These calculated values have been blurred a little, so none is exact

At the approximate r2SCAN level, mobile interstitial Co [+1] in bixbyite Y2O3 (unpaired electrons: 2) shows a migration barrier (in all three dimensions) of 1.35 eV.
At the approximate HSE06 level, Ge_Sn with a neighbouring V_Sn, q = -4 in SnO2 (rutile) (remark: r2SCAN's barrier changed by -0.31 eV from the smaller supercell to the larger, so it may not be converged in the cell's size) shows a kinetic barrier to long-range diffusion (in all three dimensions) of 2.35 eV.
According to approximate HSE06, the Te_Si–V_Si complex in charge state 0 in Si in Fd-3m (diamond-cubic, unpaired electrons: 2) (remark: If the spin changes on the way, to 0 unpaired electrons, the barrier in r2SCAN could be as low as 1.95 eV; If the spin changes on the way, to 0 unpaired electrons, the barrier in HSE06 could be as low as 1.97 eV) has a migration barrier (in all three dimensions) of 1.63 eV.
According to approximate r2SCAN, Pd(i) [0] in HfSiO4 in I41/amd (zircon-type) has a migration barrier (along [0 0 1]) of 0.41 eV.
At the approximate r2SCAN level, Ge_Si bound to a nearest-neighbour Si vacancy in NiSi2 (fluorite-type) shows a migration barrier (in all three dimensions) of 0.98 eV.
According to approximate r2SCAN, mobile interstitial F carrying total charge -1 in Ge in Fd-3m (diamond-cubic) has a long-range migration barrier (in all three dimensions) of 1.45 eV.
At the approximate HSE06 level, Fe_La–V_La pair [-3] in La2O3 (hexagonal, unpaired electrons: 5) shows a kinetic barrier to long-range diffusion (within the (0 0 1) plane) of 1.27 eV.
At the approximate r2SCAN level, interstitial antimony diffusion in HfZrO4 in Pc (ordered ferroelectric, charge -1) (remark: In r2SCAN a form with the displaced host atom further from the guest, or the host further rearranged, lies up to 0.4 eV below the lowest compact form) shows a migration barrier (along [0 0 1]) of 0.81 eV.
At the approximate r2SCAN level, interstitial Cl diffusion in Sc2O3 in Ia-3 (bixbyite, charge +1) shows a hopping barrier for long-range diffusion (in all three dimensions) of 1.41 eV.
At the approximate r2SCAN level, Hf_i carrying total charge +2 in α-Al2O3 shows a hopping barrier for long-range diffusion (along [0 0 1]) of 3.44 eV.
According to approximate r2SCAN, Ni-site Si with an adjacent Ni vacancy in Ni in Fm-3m (fcc) has a migration barrier (in all three dimensions) of 1.09 eV.
At the approximate r2SCAN level, interstitial P in the +1 charge state in bulk 2H-WSe2 (remark: r2SCAN's barrier changed by +0.12 eV from the smaller supercell to the larger, so it may not be converged in the cell's size; At the lowest form or the saddle a carrier is only weakly bound, and spreads over much of the supercell) shows a migration barrier (within the (0 0 1) plane) of 1.67 eV.